At the ML-r2SCAN level, Sc in Cu at 550 K shows a grain boundary segregation free energy of -0.83 eV.
According to ML-r2SCAN, Co in hcp Co at 550 K has a grain boundary segregation free energy of -0.10 eV.
At the ML-r2SCAN level, Br in the Cu matrix (T = 800 K) shows a grain boundary segregation free energy of -1.10 eV.
According to ML-r2SCAN, Nb in the Ru matrix (T = 400 K) has a grain boundary segregation free energy of -0.33 eV.